Estimated by a model fitted to DFT

1. α-Al2O3 (R-3c), Mg on Al's site next to Mn on Al's site: surrogate HSE binding energy (positive means attraction) for Mg_Al′ + Mn_Al^{••} → (Mg_Al-Mn_Al)^{•} 1.04 eV
2. beta-Ga2O3 (C2/m), interstitial C atom complexed with an O self-interstitial: ML-estimated HSE binding energy (positive means attraction) for neutral defects 2.39 eV
3. h-BN, substitutional Sb on the B site complexed with a N self-interstitial: ML-HSE binding energy (positive means attraction) for Sb_B^{×} + N_i′ → (Sb_B-N_i)′ 2.83 eV
4. zinc-blende SiC, substitutional Ga on the C site complexed with an interstitial H atom: surrogate HSE binding energy (positive means attraction) for Ga_C^{×} + H_i^{•} → (Ga_C-H_i)^{•} 0.9 eV
5. wurtzite GaN (P6_3mc), substitutional Na on the Ga site complexed with substitutional P on the N site: surrogate HSE binding energy (positive means attraction) for Fermi level in the middle of the gap 0.04 eV
6. C-type Sc2O3, substitutional N on the O site complexed with substitutional Nb on the Sc site: ML-estimated HSE binding energy (positive means attraction) for neutral defects 2.99 eV
7. rutile (TiO2), substitutional Si on the Ti site complexed with an interstitial Cr atom: ML-predicted HSE binding energy (positive means attraction) for neutral defects 0.31 eV
8. bixbyite In2O3 (Ia-3), substitutional Na on the In site complexed with substitutional Zn on the In site: ML-predicted HSE binding energy (positive means attraction) for Na_In′ + Zn_In^{×} → (Na_In-Zn_In)′ 1.12 eV
9. HfSiO4 (I4_1/amd), substitutional Cu on the Hf site complexed with substitutional La on the Hf site: estimated HSE binding energy (positive means attraction) for Cu_Hf^{×} + La_Hf′ → (Cu_Hf-La_Hf)′ 0.75 eV
10. diamond cubic Si (Fd-3m), Cl on a lattice site complexed with Sb on a lattice site: ML-predicted HSE binding energy (positive means attraction) for Cl_Si^{•} + Sb_Si^{•} → (Cl_Si-Sb_Si)^{••} 0.56 eV
11. monoclinic HfO2 (P2_1/c), substitutional I on the O site complexed with substitutional Ti on the Hf site: estimated HSE binding energy (positive means attraction) for I_O^{•} + Ti_Hf^{×} → (I_O-Ti_Hf)^{•} 0.97 eV
12. alpha-quartz SiO2 (P3_221), substitutional P on the Si site complexed with substitutional Re on the Si site: ML-predicted HSE binding energy (positive means attraction) for P_Si^{•} + Re_Si^{••} → (P_Si-Re_Si)^{•••} -1.63 eV
13. tetragonal rutile SnO2, substitutional Lu on the Sn site complexed with an interstitial Cu atom: surrogate HSE binding energy (positive means attraction) for Lu_Sn′ + Cu_i^{•} → (Lu_Sn-Cu_i)^{×} 0.82 eV
14. InGaZnO4 (P2/m), La on In's site next to Sb on Ga's site, an ordered alloy: ML-predicted HSE binding energy (positive means attraction) for neutral defects 0.06 eV
15. wurtzite AlN (P6_3mc), substitutional Te on the N site complexed with substitutional Y on the Al site: ML-predicted HSE binding energy (positive means attraction) for Te_N^{×} + Y_Al^{×} → (Te_N-Y_Al)^{×} 0.43 eV
16. monoclinic ZrO2 (P21/c), Y on Zr's site next to interstitial O: surrogate HSE binding energy (positive means attraction) for Fermi level in the middle of the gap 0.03 eV